Machine-learning estimates, not calculations

zinc blende ZnS (F-43m), vanadium interstitial defect adjacent to Te replacing S / ML-estimated hybrid DFT (HSE06) / binding energy for Te_S^{×} + vanadium_i^{•} -> (Te_S–vanadium_i)^{•} (energy released on pairing) 0.28 eV
theta-Al2O3 (C2/m), Fe on Al's site next to a vacancy of O / ML-HSE06 / complex binding energy with E_F at the valence band's top -0.76 eV